Estimates, from a fitted model

For each compound: ML-estimated highest phonon frequency [THz]; ML-estimated enthalpy of formation from the elements [eV/atom]; ML-estimated Debye temperature [K]
KCuS5: 14.9 -0.43 229
Ba2ReHN4 (space group P2_1/m): 52.9 -0.83 253
RbK2AlF6: 17.9 -3.46 333
TiC0.9215N0.0285: 18.3 -0.98 940
Al2CoPdS6: 13.7 -0.87 330
SbRhCF10: 36.2 -2.00 195
LuBiAu: 4.26 -0.66 175
BaMn3PdS9 (space group P-1): 12.9 -0.87 274
CsLuSe2: 5.46 -1.93 198
DyVS4: 14.0 -1.42 268
SmAlV: 9.33 -0.26 287
KMnAl4As2P3: 14.1 -0.72 321
GdFeSbO (space group P4/nmm): 13.7 -1.74 264
CrSiTe0.3Se2.7: 17.3 -0.60 252
DyNbAl4Zn2O12: 25.1 -3.09 615
SnAs2: 6.59 -0.08 241
CuPbO3: 18.8 -0.86 253
LiC10: 48.0 -0.02 800
Na2LiCoC6N6 (space group P2_1/c): 66.0 -0.13 309
Sr6Nd5Fe3As2O23: 22.2 -2.91 420
SiAs3RuS11: 17.3 -0.31 228
Ca5Ge8O21: 24.1 -2.48 560
Ba6Fe4Ni3Te5O30: 23.3 -1.98 376
Sm2SnO4: 18.0 -3.10 313
CaGd2NiO5: 22.4 -3.07 387
EuLa2Se4: 5.78 -2.30 222
Zn0.26Fe2.74O4: 20.0 -1.70 540
Ta0.9Cr0.1C0.94: 20.5 -0.68 579
Mg2Ga10O17 (space group Fd-3m): 22.5 -2.40 572
PrMo2PSe8: 13.3 -0.79 220
PrB: 19.1 -0.41 294
Ca8Ge2RuO6: 14.9 -2.37 443